# Values estimated by a neural network for possibly hypothetical materials (not simulated directly)

Calculations on hexagonal Ge3Li4Lu3SmSn (P63mc) with ML-DFT-r2SCAN yield a sunlight absorbed by an opaque piece of 52.7 %.